Q: What does ML-r2SCAN+rVV10 with HSE06 band edges give for tetragonal ZrAl3(101) on cubic ZnSe(110) (remark: this method failed a lab check)?
A: The electron barrier is 0.6 eV.

Task: estimate the ML-r2SCAN+U result for triclinic Na2UNpBr8 [P-1, no. 2].
Answer: predicted band gap 1.5 eV

Q: What does ML-HSE06 + SOC give for Zn0.5Cd0.5Se/In0.3125Al0.6875As0.75P0.25 on InP(001) (remark: this method failed a lab check)?
A: The hole barrier from the first layer into the second is -0.6 eV.

Q: What does ML-r2SCAN+D3 give for amorphous Ge33Se18Si14Te35 (remark: a learned potential made the glass)?
A: The formation energy is 0.0 eV/atom.